Estimated by a model fitted to DFT

Within ML-r2SCAN+rVV10, trigonal Sb<sub>2</sub>Te(0001)/tetragonal MoO<sub>2</sub>(100) is found to have a work of separation of 0.31 J/m².
Im-3m Fe(111) on I-42m Ag2BaGeS4(100) was studied in ML-r2SCAN+rVV10 (remark: this method failed a lab check: work of separation), where its work of separation equals 1.65 J/m².
Within ML-r2SCAN+rVV10, cubic TbHg(111)/tetragonal V<sub>5</sub>Si<sub>3</sub>(101) is found to have a work of separation of 3.15 J/m².
fcc Cu(111)/cubic Mo<sub>3</sub>Ga(111) was studied in ML-r2SCAN+rVV10, where its work of separation equals 3.5 J/m².
cubic InAs(110)/spinel MgSc<sub>2</sub>S<sub>4</sub>(110) was studied in ML-r2SCAN+rVV10, where its work of separation equals 0.63 J/m².
orthorhombic TlF(100)/4H SiC(11-20) was studied in ML-r2SCAN+rVV10, where its work of separation equals 0.62 J/m².
P21/c Co2Al9(001) on F-43m GaP(100) was studied in ML-r2SCAN+rVV10 (remark: this method failed a lab check: work of separation), where its work of separation equals 2.05 J/m².
Within ML-r2SCAN+rVV10, the interface between Bi(0001) and MgSiN<sub>2</sub>(100) (remark: this method failed its lab check) is found to have a work of separation of 0.63 J/m².
Within ML-r2SCAN+rVV10, hexagonal NiAs(10-10)/rhombohedral AlF<sub>3</sub>(10-14) (remark: this method failed a lab check: work of separation) is found to have a work of separation of 0.25 J/m².
orthorhombic Li<sub>2</sub>PdO<sub>2</sub>(011)/4H SiC(10-10) was studied in ML-r2SCAN+rVV10, where its work of separation equals 1.85 J/m².
Within ML-r2SCAN+rVV10, the interface between K(110) and zinc blende-structured SiC(110) (remark: this method failed its lab check) is found to have a work of separation of 1.03 J/m².
Within ML-r2SCAN+rVV10, Im-3m Cs(110) on Fm-3m Th(111) is found to have a work of separation of 0.44 J/m².
Within ML-r2SCAN+rVV10, hexagonal ZnS(0001)A [4H polytype]/trigonal MgBr<sub>2</sub>(0001) is found to have a work of separation of 0.15 J/m².
P-6m2 MoC(11-20) on Pbcn Rh2O3(100) was studied in ML-r2SCAN+rVV10 (remark: this method failed a lab check: work of separation), where its work of separation equals 3.83 J/m².
the interface between Ce(001) and Y<sub>2</sub>Si<sub>2</sub>O<sub>7</sub>(110) was studied in ML-r2SCAN+rVV10 (remark: this method failed a lab check: a work of adhesion's change between two substrates), where its work of separation equals 1.28 J/m².
Within ML-r2SCAN+rVV10, orthorhombic LaFeO<sub>3</sub>(100)/orthorhombic Sb<sub>2</sub>S<sub>3</sub>(100) is found to have a work of separation of 0.54 J/m².